amorphous SiO₂/HfO₂ with a mixed-oxide dipole layer (50% Lu, 50% Ca)
functional: ML-r²SCAN
remark: a learned potential made the glass; this method failed a lab check; the HfO2 is largely crystalline
V_t shift: -0.595 V

Al₂Se₅ (010) surface (Pnnm, #58)
functional: ML-r2SCAN+rVV10
E_surf: 0.17 J/m²